Surrogate-model predictions

Calculations on P213 CoSi(111) on P63/mmc Tm(0001) with ML-r2SCAN+rVV10 yield a work of separation (WoS) of 4.44 J/m2.
With ML-r2SCAN+rVV10, we obtain for P42/mnm IrO2(110) on Pm-3n Mo3Si(100) a work of separation (WoS) of 3.43 J/m2.
Calculations on a film of tetragonal Zr$_{5}$Te$_{4}$(100) on orthorhombic YSi(010) with ML-r2SCAN+rVV10 yield a work of separation (WoS) of 0.83 J/m2.
Calculations on a film of Cu3Au-type VIr$_{3}$(100) on cubic Na$_{2}$S(111) with ML-r2SCAN+rVV10 (remark: this method failed a lab check: work of separation) yield a work of separation (WoS) of 1.19 J/m2.
Calculations on a film of orthorhombic Cr$_{3}$C$_{2}$(101) on hexagonal AuSn(10-10) with ML-r2SCAN+rVV10 yield a work of separation (WoS) of 2.21 J/m2.
With ML-r2SCAN+rVV10, we obtain for a film of rhombohedral NaInSe$_{2}$(10-14) on cubic MgAl$_{2}$O$_{4}$(110) a work of separation (WoS) of 0.94 J/m2.
With ML-r2SCAN+rVV10, we obtain for I41/amd YSi2(001) on Fm-3m CeO2(110) (remark: this method failed a lab check: work of separation) a work of separation (WoS) of 1.19 J/m2.
Calculations on a film of trigonal Zr$_{5}$Te$_{6}$(11-20) on rhombohedral Ge$_{4}$As$_{2}$Te$_{7}$(0001) with ML-r2SCAN+rVV10 (remark: this method failed a lab check: work of separation) yield a work of separation (WoS) of 0.85 J/m2.
With ML-r2SCAN+rVV10, we obtain for La(001)/HfC(001) (remark: this method has passed no lab check, and failed one on pairs that react) an interfacial cleavage energy of 1.92 J/m2.
With ML-r2SCAN+rVV10, we obtain for a film of rhombohedral SrCN$_{2}$(01-12) on chalcopyrite MgGeP$_{2}$(001) a work of separation (WoS) of 0.73 J/m2.
Calculations on a film of CaF2-type NiSi$_{2}$(110) on monoclinic Ni$_{5}$Ge$_{3}$(100) with ML-r2SCAN+rVV10 yield a work of separation (WoS) of 3.14 J/m2.
Calculations on a film of cubic ZrIr$_{3}$(111) on cubic Ba$_{2}$MgWO$_{6}$(111) with ML-r2SCAN+rVV10 (remark: this method failed a lab check: work of separation) yield a work of separation (WoS) of 1.8 J/m2.
Calculations on a film of orthorhombic Ru$_{5}$Si$_{3}$(010) on rhombohedral AgScO$_{2}$(01-12) with ML-r2SCAN+rVV10 (remark: this method failed a lab check: work of separation) yield a work of separation (WoS) of 1.61 J/m2.
With ML-r2SCAN+rVV10, we obtain for a film of H-phase Ti$_{2}$AlN(0001) on stannite-type Cu$_{2}$CdSnTe$_{4}$(001) (remark: this method failed a lab check: work of separation) a work of separation (WoS) of 2.66 J/m2.
With ML-r2SCAN+rVV10, we obtain for Ta(110)/tungsten carbide-structured TaN(10−10) (remark: this method has passed no lab check, and failed one on pairs that react) an interfacial cleavage energy of 4.15 J/m2.
With ML-r2SCAN+rVV10, we obtain for a film of face-centered cubic Au(111) on cubic La(110) a work of separation (WoS) of 3.37 J/m2.
With ML-r2SCAN+rVV10, we obtain for Sb(0001)/Al-terminated Ta$_{2}$AlC(0001) (remark: this method has passed no lab check, and failed one on pairs that react) an interfacial cleavage energy of 1.09 J/m2.
With ML-r2SCAN+rVV10, we obtain for a film of cubic TbHg(100) on face-centered cubic Au(111) a work of separation (WoS) of 3.2 J/m2.
With ML-r2SCAN+rVV10, we obtain for a film of hexagonal Zr(0001) on hexagonal NiSb(10-11) a work of separation (WoS) of 3.46 J/m2.
With ML-r2SCAN+rVV10, we obtain for a film of orthorhombic ZrGe$_{2}$(021) on tetragonal Pb$_{2}$ZrTiO$_{6}$(100) [perovskite (110)] (remark: this method failed a lab check: work of separation) a work of separation (WoS) of 1.06 J/m2.
Calculations on a film of tetragonal SnF$_{4}$(001) on orthorhombic Sr$_{3}$As$_{4}$(110) with ML-r2SCAN+rVV10 yield a work of separation (WoS) of 1.1 J/m2.
With ML-r2SCAN+rVV10, we obtain for Cmcm Gd3NbO7(111) on I-42d ZnCN2(110) a work of separation (WoS) of 1.4 J/m2.
Calculations on a film of cubic PtAl(110) on orthorhombic ScGe$_{2}$(010) with ML-r2SCAN+rVV10 yield a work of separation (WoS) of 3.12 J/m2.
Calculations on a film of cubic YH$_{2}$(111) on hexagonal TaSi$_{2}$(0001) with ML-r2SCAN+rVV10 yield a work of separation (WoS) of 2.47 J/m2.